Machine-learning estimates, not calculations

Compound  Case  Theory  Remark  Ε(+1/0) − E_V [eV]
3C-SiC  Be on Si's site next to interstitial Cl  ML-estimated HSE06  shallow levels aren't counted  0.32